Note: every value here is a machine-learned estimate of the named method's result; none was calculated or measured. Some random noise has been added.

For the Ni_i defect paired with O on the Ge sublattice at nearest-neighbour distance in SiGe, ordered as zinc blende (the real alloy is random), we find the surrogate HSE06 binding energy (neutral pair relative to its separate neutral parts, positive if bound) to be 1.52 eV.
The surrogate HSE06 value of the pair binding energy (neutral charge states, negative if unbound) for zinc-blende GaAs with the H_i defect sitting right next to a single Na interstitial is about 1.0 eV.
With exchange and correlation described by surrogate HSE06, the association energy (energy released on pairing, with all species neutral) for a defect pair in germanium with interstitial Ti next to one Ni atom in an interstitial position is 0.9 eV.
Property: segregation energy; system: N at an interstitial site at the junction of amorphous Hf2La2O7 and Si(001) (remark: an idealized interface; a learned potential made the glass); surrogate r2SCAN value: -1.71 eV.
For the Co-on-Ge substitution and a substitutional Li atom side by side in Ge (Fd-3m), the binding energy (drop in energy from two distant neutral defects to one neutral pair) expected from surrogate HSE06 is about 1.2 eV.
With the surrogate HSE06 functional, the capture energy (drop in energy on adding one neutral interstitial to the neutral cluster) for interstitial Pd bound to a vacancy whose nearest neighbours include two Sn in Ge works out to 2.6 eV.
The predicted segregation energy (negative when the best interface site is more stable than a site inside the semiconductor) for Ge at a site normally held by Si at the Co/Si(001) interface (remark: an idealized interface), using surrogate r2SCAN, is 0.18 eV.
In this work, the film-substrate work of separation (including relaxation, with the impurity remaining on the surface where it is more stable) for the interface between Sb(0001) and Si-ended W5Si3(110) (W5Si3 structure) containing a sheet density of 1.2e15 S atoms per cm² (remark: not checked against measurements) at the surrogate r2SCAN level is about 0.3 J/m².
We consider Au(001) in contact with HfO2(111) (baddeleyite structure) across an interface containing a sheet density of 8.2e14 C atoms per cm² (remark: this method failed a lab check: a work of adhesion's change between two substrates), for which the surrogate r2SCAN+rVV10 relaxed film-substrate work of separation is 1.00 J/m².
The surrogate HSE06 data give the interstitial trapping energy for germanium containing interstitial Fe attached to a monovacancy with three Sb substituted in its first shell (remark: all defects neutral) as 2.4 eV.
